Machine-learning estimates, not calculations

| Crystal | Theory | Remark | Work of separation [J m-2] |
|---|---|---|---|
| tetragonal MoO₂(001) on a CuTe(001) substrate | surrogate r2SCAN+rVV10 | - | 0.74 |
| Ni₃Si(110) on a CaIn₂P₂(0001) substrate | surrogate r2SCAN+rVV10 | this method failed a lab check: work of separation | 3.08 |
| P42/mnm CrO2(100) on Pm-3m MgAu(100) | surrogate r2SCAN+rVV10 | - | 2.77 |
| Cu(110) on a MgCu₂(100) substrate | surrogate r2SCAN+rVV10 | - | 2.93 |
| Pt₂Si(101) on a Cd(0001) substrate | surrogate r2SCAN+rVV10 | - | 2.08 |
| CaAg(111) on a TiSi₂(111) (Fddd) substrate | surrogate r2SCAN+rVV10 | - | 1.84 |
| RuO₂(110) covered by Tl(0001) | surrogate r2SCAN+rVV10 | this method has passed no lab check, and failed one on pairs that react | 1.36 |
| Ga(100) on a TaO₂(100) substrate | surrogate r2SCAN+rVV10 | - | 0.46 |